# Machine-learning estimates for materials that may not exist (not calculations)

| crystal | theory | remark | Young's modulus [GPa] |
|---|---|---|---|
| Fe₀.₇₄P₀.₁₂B₀.₁₁Co₀.₀₃ metallic glass | ML-r2SCAN | a learned potential made the glass; the modulus is about 15% above a fully relaxed glass's | 158 |